- InP(001) covered by AuZn: ML-r2SCAN with HSE06 band edges (remark: this method failed a lab check) electron barrier 0.49 eV